These calculated values have been blurred a little, so none is exact.

Within the approximate hybrid DFT (HSE06) approximation, the segregation energy (from the interior of Si) for Zn incorporated on Ge or Si sites at the boundary between the Ge layer and the underlying Si(001) (1.69 x 10^14 cm^-2) takes the value about -0.84 eV.
Using approximate hybrid DFT (HSE06), we find that the metastable transition level below conduction band (+1/0) for a W–Ca defect pair (W_Hf–Ca_Hf) in monoclinic HfO2 (P21/c, no. 14) is 5.84 eV.
The short answer is that the approximate HSE06 + SOC shift of the electron barrier for an amorphous Ti0.50Si0.50 contact on Si (sample 7) with S in place of the Si atom at site 3 in the film (adjacent to 7 Ti and 1 Si) is -0.08 eV.
The approximate hybrid DFT (HSE06) binding energy (positive if they attract) (between neutral defects) for W on In's site next to interstitial H in bixbyite In2O3 (Ia-3) is -0.62 eV.
This section concerns a H–Si defect pair (H_i–Si_In) in CuAu-I ordered In0.5Ga0.5As (compositionally ordered alloy), whose binding energy (positive if they attract) (Si_In(+1) + H_i(+1) → Si_In–H_i(+2)) in approximate DFT (r2SCAN) is about -0.2 eV.
